Surrogate-model predictions

When cubic Sr3SnO(100) with a tetragonal Zr9S2(101) overlayer is calculated with ML-estimated r2SCAN+rVV10, the work of interfacial separation is 1.9 J/m^2.
When a Zr(0001)/WC-ended W2C(110) stack is calculated with ML-estimated r2SCAN+rVV10 (remark: this method has passed no lab check, and failed one on pairs that react), the work of separation (WoS) is 5.2 J/m^2.
When Pm-3m BaSnO3(110) on Pm-3m RbGeI3(110) is calculated with ML-estimated r2SCAN+rVV10, the work of interfacial separation is 0.4 J/m^2.
We ran ML-estimated r2SCAN+rVV10 on cubic Co2MnSi(111) with an α-Ga(001) overlayer and found that its work of interfacial separation is 3.6 J/m^2.
We ran ML-estimated r2SCAN+rVV10 on P-AuBr(001) with an orthorhombic AlO2H(100) overlayer and found that its work of interfacial separation is 0.2 J/m^2.
When Fm-3m HfB12(110) on Fm-3m PtIn2(110) is calculated with ML-estimated r2SCAN+rVV10, the work of interfacial separation is 2.5 J/m^2.
When tetragonal NbP(001) with a cubic ScSe(100) overlayer is calculated with ML-estimated r2SCAN+rVV10, the work of interfacial separation is 2.1 J/m^2.
We ran ML-estimated r2SCAN+rVV10 on Pm-3m SrMg(110) on C2/m NbTe2(20-1) and found that its work of interfacial separation is 1.4 J/m^2.
When orthorhombic SrHfO3(101) with a cubic PdCu3(100) overlayer is calculated with ML-estimated r2SCAN+rVV10 (remark: this method failed a lab check: work of separation), the work of interfacial separation is 1.4 J/m^2.
We ran ML-estimated r2SCAN+rVV10 on Ag(001) on Ni2Si(101) (Co2Si structure) (remark: this method has passed no lab check, and failed one on pairs that react) and found that its work of separation (WoS) is 2.5 J/m^2.
We ran ML-estimated r2SCAN+rVV10 on cubic ZrN(100) with a CsCl-type TbMg(110) overlayer and found that its work of interfacial separation is 1.9 J/m^2.
When cubic ZnS(110) with a cubic Laves phase HfMo2(110) overlayer is calculated with ML-estimated r2SCAN+rVV10 (remark: this method failed a lab check: work of separation), the work of interfacial separation is 2.7 J/m^2.
We ran ML-estimated r2SCAN+rVV10 on a NiAl(110)/α-cristobalite-structured SiO2(101) stack (remark: this method failed a lab check: a work of adhesion's change between two substrates) and found that its work of separation (WoS) is 0.2 J/m^2.
When cubic LaTe(100) with a Fe2P-type Pd2Si(0001) overlayer is calculated with ML-estimated r2SCAN+rVV10, the work of interfacial separation is 1.8 J/m^2.
When trigonal AgScSe2(0001) with an α-GaGeTe(0001) overlayer is calculated with ML-estimated r2SCAN+rVV10, the work of interfacial separation is 0.6 J/m^2.
We ran ML-estimated r2SCAN+rVV10 on monoclinic LaTaO4(100) with a cubic Laves phase YPt2(110) overlayer (remark: this method failed a lab check: work of separation) and found that its work of interfacial separation is 1.5 J/m^2.
When cubic VFeSb(110) with a tetragonal BaCu2O2(001) overlayer is calculated with ML-estimated r2SCAN+rVV10, the work of interfacial separation is 1.6 J/m^2.
When orthorhombic ZrPtGe(100) with a face-centered cubic Pt(110) overlayer is calculated with ML-estimated r2SCAN+rVV10, the work of interfacial separation is 6.1 J/m^2.
We ran ML-estimated r2SCAN+rVV10 on hexagonal MoSe2(0001) with a cubic K2PdCl6(111) overlayer and found that its work of interfacial separation is 0.3 J/m^2.
We ran ML-estimated r2SCAN+rVV10 on I4/mmm Ba2ZnN2(101) on R-3m RbTmS2(0001) and found that its work of interfacial separation is 1 J/m^2.
We ran ML-estimated r2SCAN+rVV10 on tetragonal Nb4N5(001) with a D8m W5Si3(100) overlayer and found that its work of interfacial separation is 2.3 J/m^2.
We ran ML-estimated r2SCAN+rVV10 on cubic CoGa(111) with a hexagonal ScTe(10-13) overlayer and found that its work of interfacial separation is 3.3 J/m^2.
When orthorhombic CaCl2(100) with a tetragonal ZrAl3(001) overlayer is calculated with ML-estimated r2SCAN+rVV10 (remark: this method failed a lab check: work of separation), the work of interfacial separation is 0.5 J/m^2.
When tetragonal Ba2CaWO6(110) with a cubic SnF3(100) overlayer is calculated with ML-estimated r2SCAN+rVV10, the work of interfacial separation is 1.5 J/m^2.
We ran ML-estimated r2SCAN+rVV10 on cubic PdCu3(110) with a NaCl-type PaN(111) overlayer and found that its work of interfacial separation is 3.8 J/m^2.
We ran ML-estimated r2SCAN+rVV10 on tetragonal BaSrTi2O6(110) [perovskite (100)] with an orthorhombic Sr3Sn2O7(100) overlayer and found that its work of interfacial separation is 3 J/m^2.
We ran ML-estimated r2SCAN+rVV10 on cubic BeS(110) with an orthorhombic FeP2(001) overlayer and found that its work of interfacial separation is 1.1 J/m^2.
We ran ML-estimated r2SCAN+rVV10 on a Li(110)/V-ended SrVO3(001) stack (remark: this method has passed no lab check, and failed one on pairs that react) and found that its work of separation (WoS) is 2.2 J/m^2.
When anti-K2NiF4-type Ca4Bi2O(001) with a cubic TmAu(100) overlayer is calculated with ML-estimated r2SCAN+rVV10 (remark: this method failed a lab check: work of separation), the work of interfacial separation is 1.3 J/m^2.
When tetragonal Co2B(101) with a B2 PrHg(110) overlayer is calculated with ML-estimated r2SCAN+rVV10, the work of interfacial separation is 3 J/m^2.
We ran ML-estimated r2SCAN+rVV10 on a Cu(001)/rutile-structured GeO2(100) stack (remark: this method failed a lab check: a work of adhesion's change between two substrates) and found that its work of separation (WoS) is 0.9 J/m^2.
When orthorhombic Mo2C(111) with a cubic LuPd(110) overlayer is calculated with ML-estimated r2SCAN+rVV10, the work of interfacial separation is 3.1 J/m^2.